Approximate values: calculated results with some random noise added.

The segregation energy E_seg from the Si₀.₇₅Ge₀.₂₅ interior for Mg_Ge or Mg_Si at the Si₀.₇₅Ge₀.₂₅/Si(001) interface (2D concentration of 1.69×10¹⁴ atoms per cm²) (remark: the alloy is an ordered stand-in), according to approximate DFT (r2SCAN), is 0.10 eV.
Approximate DFT (r2SCAN) predicts the segregation energy E_seg from the AlN interior for Si in place of Al or Ga at the interface of AlN on GaN(0001) (2.85×10¹⁴ per cm²) to be about -0.46 eV.
Approximate hybrid DFT (HSE06) segregation energy E_seg from the Si₀.₇₅Ge₀.₂₅ interior for C in place of Ge or Si at the interface of Si0.75Ge0.25 on Si(001) (1.69×10¹⁴ per cm²) (remark: the alloy is an ordered stand-in): -0.13 eV.
Approximate DFT (r2SCAN) | Cl as an interstitial at the interface of Si0.5Ge0.5 on Si(001) (1.69×10¹⁴ per cm²) (remark: the alloy is an ordered stand-in) | segregation energy E_seg from the Si₀.₅Ge₀.₅ interior | 0.03 eV
